# Output of a DFT surrogate for possibly hypothetical materials

According to ML-r²SCAN+rVV10, ruthenium diboride (110) deposited on ruthenium disulfide (100) has an interface dipole potential step ΔV of 0.88 eV.
According to ML-HSE06, a Li-for-Be substitution in beryllium monosulfide (space group No. 216) (remark: further charges may be stable) has a charge-state transition level (−1/0) under the CBM of 3.50 eV.
At the ML-r²SCAN+rVV10 with HSE06 band edges level, P63mc BeO(10-10) on P42/nmc ZrO2(101) shows an Ec(film) - Ec(substrate) of 3.98 eV.
At the ML-r²SCAN+rVV10 shifted to the HSE06 gap level, N12H20O4 (space group P21) shows a refractive index at 589 nm of 1.62.
According to ML-r2SCAN, La2CaO4 (lanthanum calcium oxide) (space group No. 64) has a maximum phonon frequency of 595 cm⁻¹.
According to ML-r2SCAN, Au3SnP7 (space group P21/m) (at 300 K) has a frequency ω at which the normalized cumulative κL reaches 90% of 158 cm⁻¹.
At the ML-r2SCAN level, Zr24AlCo6Ir3Pd2 (space group No. 9) shows a largest local moment of 0.61 μ_B.
At the ML-r2SCAN level, the Mg-Hf-Rh-Cu compound MgHfRhCu (space group No. 216) shows a density of states at the Fermi level with spin-orbit coupling of 0.585 per eV per atom.
According to ML-r2SCAN, CaCeZnB2O7 (space group No. 148) has a m* of holes parallel to the (001) plane of 2.83 m_0.
At the ML-r2SCAN level, SrSi6N8 (space group Imm2) shows a polaron-renormalized hole effective mass of 4.6 m_0.
At the ML-r2SCAN level, the (11-20) AlGeS3 surface (space group No. 162) shows an estimated electronic band gap of the surface of 1.81 eV.
According to ML-r2SCAN, a neutral O vacancy in Na5Ba3As4Hf4O24 (space group No. 111) has a ΔM_tot per vacancy of -0.031 μ_B.
At the ML-r2SCAN level, Ti5Si4Ir (space group P4/mmm) shows a maximum ρλ over the transport axes of 24.0 ×10⁻¹⁶ Ω m².
At the ML-r2SCAN level, HfIrSi (hafnium iridium silicide) (space group No. 139) shows a reflectance (λ = 633 nm) of 48.6 %.
According to ML-r²SCAN shifted to the HSE06 gap, Bi3GeTaO9 (space group No. 4) has a threshold energy for direct absorption of 1 per micrometer of 4.59 eV.
According to ML-r2SCAN, Tb3Sc2Pd5Pt3Au2 (space group No. 62) has a visible light transmission (VLT) through a 10 nm film of 21.4 %.
At the ML-r²SCAN+U+rVV10 shifted to the HSE06 gap level, Fr2WBr2F4 (space group No. 139) shows a refractive index n in the crystallographic c direction at λ = 589 nm of 1.79.
At the ML-r2SCAN level, CoRh2Ge4 (cobalt rhodium germanide) (space group No. 12) shows an average elastic wave velocity vm of 2.99 km/s.
At the ML-r2SCAN level, the Tb-Er-Y-Sc compound Tb6Er2YSc3 (space group No. 139) shows a smallest eigenvalue of the unscreened plasma frequency tensor of 2.50 eV.
According to ML-r²SCAN+rVV10 and r²SCAN, Ca5MnS6 (calcium manganese sulfide) (space group No. 5) has a maximum effective transverse piezoelectric coefficient e31,f of 0.181 C m⁻².
At the ML-r2SCAN level, Ca5Al6Zn2Pt11 (space group R3m) shows a lowest plasmon energy of 13.3 eV.
According to ML-r2SCAN, the Sr-Ag-Zn compound Sr2AgZn3 (space group No. 8) has a 66 component of the elastic stiffness tensor in Voigt notation of 15.4 GPa.
According to ML-r²SCAN+rVV10, the Tl-Sn compound TlSn (space group No. 123) has an average interband ε₂ between 800 and 2500 nm of 29.4.
According to ML-r2SCAN, Pt2AsS6 (space group No. 136) has a min. plasma freq. of 1.36 eV.